{"formula": "Ni2RhS4", "sg": "No. 74", "xc": "ML-r²SCAN", "width of hyperbolic range [eV]": 0.00}
{"formula": "CaNi2In", "sg": "No. 51", "xc": "ML-r²SCAN", "width of hyperbolic range [eV]": 0.00}
{"formula": "Sc6P2Te3S", "sg": "No. 12", "xc": "ML-r²SCAN", "width of hyperbolic range [eV]": 0.52}
{"formula": "Sr6RuRhPt2", "sg": "No. 146", "xc": "ML-r²SCAN", "width of hyperbolic range [eV]": 0.00}
{"formula": "Y3Pt4Ga2", "sg": "No. 12", "xc": "ML-r²SCAN", "width of hyperbolic range [eV]": 0.00}
{"formula": "Ca2Pt3P", "sg": "No. 166", "xc": "ML-r²SCAN", "width of hyperbolic range [eV]": 0.00}
{"formula": "Sc4Rh2Al5", "sg": "No. 10", "xc": "ML-r²SCAN", "width of hyperbolic range [eV]": 0.00}
{"formula": "Ta5Cr2C5", "sg": "No. 139", "xc": "ML-r²SCAN", "width of hyperbolic range [eV]": 0.00}
{"formula": "Mg2Ga2Al3", "sg": "No. 12", "xc": "ML-r²SCAN", "width of hyperbolic range [eV]": 0.00}
{"formula": "SbHf3S6", "sg": "No. 148", "xc": "ML-r²SCAN", "width of hyperbolic range [eV]": 0.37}
{"formula": "Mg4In4Ga", "sg": "No. 139", "xc": "ML-r²SCAN", "width of hyperbolic range [eV]": 0.00}
{"formula": "MnCo6Tc2H18Rh3", "sg": "No. 8", "xc": "ML-r²SCAN", "width of hyperbolic range [eV]": 0.00}
{"formula": "Nb9PdGa7", "sg": "No. 174", "xc": "ML-r²SCAN", "width of hyperbolic range [eV]": 0.00}
{"formula": "Co2Zn2B", "sg": "No. 63", "xc": "ML-r²SCAN", "width of hyperbolic range [eV]": 0.00}
{"formula": "YSc2Sn5", "sg": "I4/mmm", "xc": "ML-r²SCAN", "width of hyperbolic range [eV]": 0.00}
{"formula": "LaMn6Ge2C2S2", "sg": "No. 139", "xc": "ML-r²SCAN", "width of hyperbolic range [eV]": 0.00}
{"formula": "La2SiAg3Sn4", "sg": "No. 115", "xc": "ML-r²SCAN", "width of hyperbolic range [eV]": 0.02}
{"formula": "Sr42Mg8MnGa7Sn6", "sg": "No. 129", "xc": "ML-r²SCAN", "width of hyperbolic range [eV]": 0.00}
{"formula": "La3Co3P6Pd2Pt", "sg": "No. 44", "xc": "ML-r²SCAN", "width of hyperbolic range [eV]": 0.00}
{"formula": "TmMg5Zn3Ag3Pd2", "sg": "No. 115", "xc": "ML-r²SCAN", "width of hyperbolic range [eV]": 0.00}
{"formula": "PtCu2In2", "sg": "No. 164", "xc": "ML-r²SCAN", "width of hyperbolic range [eV]": 0.00}
{"formula": "Ba2Ni3Ga5", "sg": "Ibam", "xc": "ML-r²SCAN", "width of hyperbolic range [eV]": 0.00}
{"formula": "TiAg2GaC2", "sg": "No. 194", "xc": "ML-r²SCAN", "width of hyperbolic range [eV]": 0.01}
{"formula": "Hf2MoSn", "sg": "No. 63", "xc": "ML-r²SCAN", "width of hyperbolic range [eV]": 0.00}
{"formula": "Y5CoSe4", "sg": "No. 141", "xc": "ML-r²SCAN", "width of hyperbolic range [eV]": 0.00}
{"formula": "Ba3Ga2Si4", "sg": "C2/m", "xc": "ML-r²SCAN", "width of hyperbolic range [eV]": 0.00}
{"formula": "SrNiPtSi2", "sg": "I-4m2", "xc": "ML-r²SCAN", "width of hyperbolic range [eV]": 0.00}
{"formula": "Sr2Zr6Ta8N9", "sg": "P63/mmc", "xc": "ML-r²SCAN", "width of hyperbolic range [eV]": 0.00}
{"formula": "Sr8Al7Ag8Ge", "sg": "No. 166", "xc": "ML-r²SCAN", "width of hyperbolic range [eV]": 0.00}
{"formula": "PtGe4", "sg": "No. 123", "xc": "ML-r2SCAN+rVV10", "width of hyperbolic range [eV]": 0.00}
{"formula": "CuRh2Ag3", "sg": "No. 164", "xc": "ML-r²SCAN", "width of hyperbolic range [eV]": 0.00}
{"formula": "Ba8Ca5V3Ga4Au", "sg": "No. 164", "xc": "ML-r²SCAN", "width of hyperbolic range [eV]": 0.00}